Bi (C2/m), Sc as a dilute alloying solute
functional: ML-r2SCAN+rVV10
solution energy referenced to the solute's elemental chemical potential: -0.58 eV